Surrogate-model predictions

Crystal & Space group & Case & Functional & Remark & Result \\
\hline
monoclinic InGaZnO$_{4}$ & P2/m & B$_\text{Ga}$-Be$_\text{Ga}$ associate, an ordered alloy & surrogate HSE06 hybrid DFT & shallow levels aren't counted & transition level above valence band (+2/+1) 0.01 eV \\
diamond-cubic C & - & migration of the B interstitial, q=0 & estimated r2SCAN meta-GGA & - & migration barrier 1.36 eV \\
4H-SiC & - & Bi$_\text{Si}$-Cr$_\text{C}$ associate & surrogate HSE06 hybrid DFT & - & binding energy (positive if they attract) (Bi_Si(+1) + Cr_C(0) → Bi_Si–Cr_C(+1)) 0.74 eV \\
α-quartz SiO$_{2}$ & P3$_{2}$21 & C$_\text{O}$-V$_\text{Si}$ associate & ML-estimated HSE06 hybrid DFT & shallow levels aren't counted & transition level above valence band (0/-1) 4.58 eV \\